Surrogate-model predictions

Within ML-r2SCAN+rVV10, orthorhombic SrHfO₃(001) on a tetragonal Ga₂AsP(100) [zincblende (110)] substrate is found to have an interfacial work of separation of 1.3 J/m².

P63/mmc PdTe(10-10) on Fm-3m SrF2(110) was studied in ML-r2SCAN+rVV10 (remark: this method failed a lab check: work of separation), where its interfacial work of separation equals 0.3 J/m².